ML-r²SCAN predicts that YAgS2 (R-3m) has an estimated band-gap energy of 2.42 eV.